Estimates for ideal, clean interfaces

P4/mmm FePd(001) on P-3m1 La2O2S(0001)
functional: ML-predicted r²SCAN+rVV10
remark: this method failed a lab check: work of separation
work per unit area to separate the interface into two free surfaces: 1.42 J m⁻²

HfO₂(110) (Pca2₁)/rhombohedral BaGeF₆(01-12)
functional: ML-predicted r²SCAN+rVV10
work per unit area to separate the interface into two free surfaces: 1.71 J m⁻²

cubic Cu(100)/orthorhombic LaRh(010)
functional: ML-predicted r²SCAN+rVV10
work per unit area to separate the interface into two free surfaces: 2.28 J m⁻²

cubic Cu₃Au(111)/tetragonal Nb₃B₂(111)
functional: ML-predicted r²SCAN+rVV10
work per unit area to separate the interface into two free surfaces: 3.76 J m⁻²

cubic BAs(110)/cubic ZnGa₂O₄(110)
functional: ML-predicted r²SCAN+rVV10
work per unit area to separate the interface into two free surfaces: 1.99 J m⁻²

cubic Au(111)/orthorhombic YGe₃(010)
functional: ML-predicted r²SCAN+rVV10
work per unit area to separate the interface into two free surfaces: 2.67 J m⁻²

tetragonal Rb₂HgO₂(001)/orthorhombic In₄Se₃(010)
functional: ML-predicted r²SCAN+rVV10
work per unit area to separate the interface into two free surfaces: 0.34 J m⁻²

hexagonal Cr₂AlC(0001)/cubic ZrB₁₂(111)
functional: ML-predicted r²SCAN+rVV10
work per unit area to separate the interface into two free surfaces: 6.38 J m⁻²

cubic Ag(111)/hexagonal MgTe(11-20)
functional: ML-predicted r²SCAN+rVV10
remark: this method failed a lab check: work of separation
work per unit area to separate the interface into two free surfaces: 0.71 J m⁻²

Pm-3m TiIr3(110) on P-3m1 PtSe2(0001)
functional: ML-predicted r²SCAN+rVV10
work per unit area to separate the interface into two free surfaces: 1.94 J m⁻²

cubic Al(110)/rhombohedral Bi₄Se₃(0001)
functional: ML-predicted r²SCAN+rVV10
work per unit area to separate the interface into two free surfaces: 0.62 J m⁻²

orthorhombic YGe(001)/orthorhombic Pd₂B(101)
functional: ML-predicted r²SCAN+rVV10
work per unit area to separate the interface into two free surfaces: 2.54 J m⁻²

monoclinic Pd₇Se₂(100)/trigonal HfS₂(0001)
functional: ML-predicted r²SCAN+rVV10
remark: this method failed a lab check: work of separation
work per unit area to separate the interface into two free surfaces: 0.84 J m⁻²

orthorhombic PdGe(111)/trigonal Ta₂C(0001)
functional: ML-predicted r²SCAN+rVV10
work per unit area to separate the interface into two free surfaces: 4.1 J m⁻²

Be(0001)/corundum-type Al₂O₃(11−20) interface
functional: ML-predicted r²SCAN+rVV10
remark: this method failed a lab check: a work of adhesion's change between two substrates
reversible work per unit area to separate the interface into two free surfaces: 1.16 J m⁻²

cubic CuS₂(110)/orthorhombic TaB(010)
functional: ML-predicted r²SCAN+rVV10
work per unit area to separate the interface into two free surfaces: 4.43 J m⁻²

Fm-3m Pt(111) on Pnma BaBr2(100)
functional: ML-predicted r²SCAN+rVV10
remark: this method failed a lab check: work of separation
work per unit area to separate the interface into two free surfaces: 0.75 J m⁻²

cubic Nb(111)/hexagonal PtSb(10-11)
functional: ML-predicted r²SCAN+rVV10
work per unit area to separate the interface into two free surfaces: 4.23 J m⁻²

tetragonal TaRu(110)/orthorhombic IrGe(011)
functional: ML-predicted r²SCAN+rVV10
work per unit area to separate the interface into two free surfaces: 4.25 J m⁻²

tetragonal MgH₂(110)/rhombohedral RbLaS₂(0001)
functional: ML-predicted r²SCAN+rVV10
work per unit area to separate the interface into two free surfaces: 0.22 J m⁻²

cubic LiZn(110)/cubic Nb₃Al₂C(110)
functional: ML-predicted r²SCAN+rVV10
work per unit area to separate the interface into two free surfaces: 2.73 J m⁻²

tetragonal Ta₂Ni(110)/cubic CoSi₂(111)
functional: ML-predicted r²SCAN+rVV10
work per unit area to separate the interface into two free surfaces: 4.54 J m⁻²

orthorhombic Sb₂Se₃(100)/rhombohedral NaErS₂(10-14)
functional: ML-predicted r²SCAN+rVV10
work per unit area to separate the interface into two free surfaces: 0.29 J m⁻²

rhombohedral NiS(10-11)/tetragonal Mo₂N(001)
functional: ML-predicted r²SCAN+rVV10
work per unit area to separate the interface into two free surfaces: 2.34 J m⁻²

hexagonal Zr₅Al₃C(0001)/rhombohedral Bi₂Se₃(0001)
functional: ML-predicted r²SCAN+rVV10
remark: this method failed a lab check: work of separation
work per unit area to separate the interface into two free surfaces: 2.39 J m⁻²

P-6m2 TaN(10-10) on Fm-3m SrTe(100)
functional: ML-predicted r²SCAN+rVV10
remark: this method failed a lab check: work of separation
work per unit area to separate the interface into two free surfaces: 0.63 J m⁻²

cubic Mo(110)/cubic KMgF₃(100)
functional: ML-predicted r²SCAN+rVV10
remark: this method failed a lab check: work of separation
work per unit area to separate the interface into two free surfaces: 0.56 J m⁻²

Au(001)/V₂C(111) interface
functional: ML-predicted r²SCAN+rVV10
remark: this method has passed no lab check, and failed one on pairs that react
reversible work per unit area to separate the interface into two free surfaces: 3.2 J m⁻²

rhombohedral Ni₃Se₂(10-11)/orthorhombic V₃B₄(110)
functional: ML-predicted r²SCAN+rVV10
work per unit area to separate the interface into two free surfaces: 2.55 J m⁻²

P42/nmc ZrO2(100) on Pnma BaI2(100)
functional: ML-predicted r²SCAN+rVV10
work per unit area to separate the interface into two free surfaces: 0.42 J m⁻²

monoclinic BaTi₂O₅(10-1)/cubic KMgH₃(110)
functional: ML-predicted r²SCAN+rVV10
work per unit area to separate the interface into two free surfaces: 1.24 J m⁻²

Cu₃Au(111)/MgO(110) interface
functional: ML-predicted r²SCAN+rVV10
remark: this method failed a lab check: a work of adhesion's change between two substrates
reversible work per unit area to separate the interface into two free surfaces: 1.55 J m⁻²